Estimates, from a fitted model

Table. ML-estimated volume per atom [Å^3].
Ti6MnCo4.97P0.03: 13.51
KCo2H3S2O8: 11.59
CoSiSb: 16.53
V6Nd4S24Pd3: 20.2
Mn(ZnS2)2: 19.89
CuCoP: 11.71
MnCu2SeO7: 12.01
YbTe2Ge2: 26.6
Ti5Ni8Rh: 12.85
LaScHf2O7: 13.07
Fm-3m Cs2LiTiCl6: 27.0
Rb3Sn2H11: 17.64
Rb2Gd2As10PdO30: 14.66
Na2Ca0.25ZrCd0.75Si2O7F2: 12.62
Sn9Ir2: 22.8
NiO0.93F0.07: 9.30